Neural-network predictions for possibly hypothetical materials:

ML-r2SCAN run on Ru3Re on amorphous HfO2 (remark: a learned potential made the glass; this method failed a lab check) finished: metal gate effective work function = 4.30 eV
ML-r2SCAN run on TiV/Al₂O₃ interface, with 7 interfacial O atoms per nm² (remark: a learned potential made the glass; this method failed a lab check) finished: metal gate effective work function = 3.68 eV
ML-r2SCAN run on V₃Sb/SiO₂ interface (remark: a learned potential made the glass; this method failed a lab check) finished: metal gate effective work function = 4.27 eV
ML-r2SCAN run on Ca₃Si/Al₂O₃ interface (remark: a learned potential made the glass; this method failed a lab check) finished: metal gate effective work function = 3.20 eV
ML-r2SCAN run on Zn/HfO₂ interface, with 7 interfacial O atoms per nm² (remark: a learned potential made the glass; this method failed a lab check) finished: metal gate effective work function = 4.36 eV
ML-r2SCAN run on IrMo/HfO₂ interface, with 7 interfacial O atoms per nm² (remark: a learned potential made the glass; this method failed a lab check) finished: metal gate effective work function = 5.15 eV
ML-r2SCAN run on crystalline AlMo/HfO₂ interface, with 4.5 interfacial O atoms per nm² (remark: a learned potential made the glass; this method failed a lab check) finished: metal gate effective work function = 3.97 eV
ML-r2SCAN run on ScY/ZrO₂ interface (remark: a learned potential made the glass; this method failed a lab check) finished: metal gate effective work function = 3.58 eV
ML-r2SCAN run on Ga₃La/HfO₂ interface (remark: a learned potential made the glass; this method failed a lab check) finished: metal gate effective work function = 3.36 eV
ML-r2SCAN run on largely disordered Cd/HfSiO₄ interface, with 2 interfacial O atoms per nm² (remark: a learned potential made the glass; this method failed a lab check) finished: metal gate effective work function = 4.88 eV
ML-r2SCAN run on PdIr on amorphous HfO2 (remark: a learned potential made the glass; this method failed a lab check) finished: metal gate effective work function = 4.72 eV
ML-r2SCAN run on largely disordered NbPt/ZrO₂ interface (remark: a learned potential made the glass; this method failed a lab check) finished: metal gate effective work function = 4.04 eV